crystal, symmetry, method, elastic constant C11 [GPa]
Cu4GeGa, C2/m, ML-r²SCAN, 185
Fe2SeO3, Pm, ML-r²SCAN, 137
Zr3NiAu2Ag3, P-62m, ML-r²SCAN, 200
DyGa2, #70, ML-r²SCAN, 169